Estimates, from a fitted model

For each compound: ML-estimated melting temperature T_m [K]; ML-estimated volume per atom [Å³ per atom]; ML-estimated total thermal conductivity [W/m·K]
YSn | 1866 27 22.4
Co0.0372Ni0.8928S | 1312 14.3 10.0
KF2 | 588 16.6 1.87
LiErP4O12 | 1193 12.4 2.16
C2NiSb (space group Amm2) | 1282 13.5 26.5
Zr6RuSb2 | 2149 22 11.4
TeLi4 | 1054 19.6 17.9
Eu2GeP2 | 1530 25 1.98
CaV2 | 1343 19.8 15.9
CdGeSe4Sr | 1166 28 0.80
Cs3PrBr6 | 1035 43 0.462
AuI3 (auric iodide) | 504 38 0.71
K3AlGa3Sb5 | 918 31 1.63
Fe3.75Cr1.25Si3 (space group P63/mcm) | 1594 11.4 6.4
Pm2S3 (promethium sesquisulfide) | 2032 23 2.05
SeIr | 1579 16.8 19.1